According to ML-HSE06 + SOC, MgS0.875Te0.125/In0.3125Ga0.6875As on InP(001) (remark: this method failed a lab check) has a valence band offset (MgS₀.₈₇₅Te₀.₁₂₅ relative to In₀.₃₁₂₅Ga₀.₆₈₇₅As) of -1.54 eV.
According to ML-r²SCAN, amorphous Sn30Si10Se29Ga31 (remark: a learned potential made the glass) has a static dielectric constant ε0 of 22.1.
At the ML-r²SCAN+rVV10 with HSE06 band edges level, CaSe(100) [Fm3̄m]/Ca₃BiN(100) [Pm3̄m], fit 2 shows a valence band offset (CaSe relative to Ca₃BiN) of -2.66 eV.
At the ML-r²SCAN+rVV10 level, monolayer BiOBr supported on CuZn(110) shows an unrelaxed W_sep of 0.31 J/m^2.
According to ML-HSE06, on the structure from r²SCAN, MoO₅Zn₂ [#62] has a HSE06 electronic dielectric constant of 3.72.
At the ML-r²SCAN level, P₄Ru₃Th [#99] shows a bulk modulus B0 of 170 GPa.
At the ML-r²SCAN with hybrid band edges level, monolayer WSe₂ with an amorphous B₂Sr₂O₅ overlayer (remark: a learned potential made the glass; this method failed a lab check) shows an electron barrier height of 2.95 eV.
According to ML-r²SCAN, BaSr2Be4Si4B4O21 [Pmn21] (remark: without LO-TO splitting) has a highest Γ-point phonon frequency of 1253 cm^-1.